# Output of a DFT surrogate

We ran ML-DFT (r2SCAN) on cubic Li₂AgBi (F4̄3m) and found that its absorptive part of the interband relative permittivity at 1.25 eV is 11.6.

When AuGe2Bi (I-42d) is calculated with ML-r2SCAN+rVV10, the absorptive part of the interband relative permittivity at 1.25 eV is 31.6.

We ran ML-DFT (r2SCAN) on rhombohedral Al₃Re₄Ga (R3̄m) and found that its absorptive part of the interband relative permittivity at 1.25 eV is 24.4.

We ran ML-DFT (r2SCAN) on MgMnRh2 (P4/mmm) and found that its absorptive part of the interband relative permittivity at 1.25 eV is 26.7.